Compound  Space group  System  Functional  Remark  Result
Nb$_3$Ga$_2$/Si (001)  -  -  ML-r²SCAN  -  interface energy 0.90 J/m²
Al$_{22.7}$Si$_{15.8}$O$_{53.6}$N$_8$ glass  -  -  ML-HSE  a learned potential made the glass  predicted gap with tail states 4.68 eV
amorphous Al56Y22Ti22 oxide  -  -  ML-r²SCAN  a learned potential made the glass  static dielectric constant 14.3
Rh(111) on SrF2(111) (fluorite structure)  -  -  ML-r²SCAN+rVV10  this method failed a lab check  work of separation 0.58 J/m²
fcc Pd  -  isolated Zn impurity  ML-r²SCAN  -  heat of solution from its element -1.49 eV
SrRh$_3$P$_3$  #12  -  ML-r²SCAN  -  shear modulus 52 GPa
Ca$_2$Mg(BO$_3$)$_2$  #12  300 K  ML-r²SCAN  -  isotopically pure lattice thermal conductivity 3.7 W/(m K)
monolayer BiOI/IrO$_2$ (110)  -  -  ML-r²SCAN+rVV10  -  unrelaxed work of separation 0.72 J/m²
Hf$_3$Zr$_9$O$_{23}$  #1  (110) face, from the bulk band edges  ML-HSE  -  ionization energy 3.49 eV
Cu alloyed with Ba (T = 700 K)  -  -  ML-r²SCAN  -  free energy of segregation to grain boundaries -2.29 eV
Co$_5$Ni$_3$Pd$_2$Au$_{20}$  #12  -  ML-r²SCAN  -  shear modulus 34.9 GPa
La$_4$Ta$_2$Sn$_2$Sb$_3$  #38  -  ML-r²SCAN+rVV10  -  bulk modulus 77 GPa
Th$_5$U$_2$MnTl$_2$AsSe$_{10}$  #107  (110) face  ML-r²SCAN+rVV10  -  surface energy 0.76 J/m2
crystalline Pd$_3$Ir/a-HfO$_2$ gate stack, interfacial oxygen 2 nm⁻²  -  -  ML-r²SCAN  a learned potential made the glass  unrelaxed work of separation 1.79 J/m²
Rb2VS5  Cc  -  ML-HSE  -  predicted band gap 2.17 eV
Ba6Mn5O16  C2/m  -  ML-r²SCAN and r²SCAN+rVV10  -  static dielectric constant 19.9
ordered TaSi$_{0.5}$Ge$_{0.5}$N$_3$  #166  neutral N vacancy, under nitrogen-rich conditions  ML-r²SCAN  -  formation energy 1.13 eV
SrMgAl4  P6/mmm  Al and Sr on each other's sites, charge: 0  ML-r²SCAN  -  energy to exchange two nearby atoms 2.59 eV
NiCuAu$_2$  #8  -  ML-r²SCAN  -  phonon-limited resistivity at 300 K 6.0 μΩ cm
Au (001) coating on Nb$_2$C (0001)  -  -  ML-r²SCAN+rVV10  this method failed a lab check  work of separation 4.20 J/m²
ZnMnGa$_4$S$_8$  #81  -  ML-r²SCAN+rVV10  -  predicted band gap 2.60 eV
Ba2Al6O9(OH)4  P21  -  ML-r²SCAN  -  mean electron effective mass 0.47 m_e
K$_3$Rb$_3$TlH$_7$  #146  -  ML-r²SCAN+rVV10  -  mean electron effective mass 0.80 m_e
Hf$_5$Ni$_4$  #164  (01-11) face  ML-r²SCAN  -  work function 3.75 eV